Machine-learning estimates for real and hypothetical materials:

ML-r2SCAN+rVV10 predicts that tetragonal TaV$_3$O$_{10}$ [P$\bar{4}$m2, #115] has a modulus of hydrostatic compression of 63 GPa.